Formula, Symmetry, Case, Functional, Remark, Transition level above valence band (0/-1) [eV]
cubic InP, "F-43m, no. 216", P_i center, ML-r2SCAN with HSE06 band edges, further charges may be stable, 1.2
orthorhombic P, "Pnnm, no. 58", Va_P center, ML-DD-RSH-CAM, further charges may be stable, 0.5